Mg3Al3O4(BO3)2 (space group P4_2/m, #84); ML-HSE06 hybrid DFT; estimated band gap 1.59 eV
a-Ge0.07As0.3Te0.5Se0.13; ML-r²SCAN+D3 (remark: a learned potential made the glass); formation energy 0.08 eV/atom
ScN (space group C2/c), (10-1) surface, from the bulk band edges; ML-r²SCAN+U; ionization potential 3.83 eV
Y19Zn4Ge2Au3C9 (space group P4/nbm, #125); ML-r2SCAN meta-GGA; energy of formation -0.59 eV per atom